Estimates, from a fitted model

ML-estimated bulk modulus B [GPa]
FeAuO2 (R-3m) | 170
Nd0.95La0.05Co3NiB | 159
Ca0.8Sr0.2 | 16.4
TlSb0.94As0.06 | 38.7
Ti4O10.4F1.6 | 87
PbNdO2I (I4/mmm) | 47.9
monoclinic Zn0.1Cu0.9SnSi2O6 (C2/c) | 96
Ba2Tb3Si4 | 53
CdAsPt2 | 143
CoH2SeO5 | 47.5
Pr0.69Ca0.31MnO3 | 157
tetragonal TiGeSe (I4/mmm) | 112
K2IrO3 | 58
HoFe6Ge6 | 151
Sr3Fe2S5Cl2 | 48.6
cubic K0.95F0.05B5.67 (Pm-3m) | 131
Ni0.2Rh0.8 | 247
Si2Sn5Rh6 | 154
Ce0.95Pr0.05VO4 | 118
monoclinic K2Er2B2TeO10 (P21/c) | 106
Be3Al1.9Mn0.1Si6O18 | 179
Ba5Ru2I2O9 | 57
RbCo0.6Mn0.4F3 | 72
La2MgO4 | 128
K2NiSe2 | 24.7
lanthanum dichloride (LaCl2) | 36.0
hexagonal FeSiRh (P-62m) | 187
Fe3Sn7 | 90
niobium monofluoride (NbF) | 106
Mg3Ru | 71
Dy0.05Sc0.95 | 55
Au0.6Pd0.4Te2 | 49.7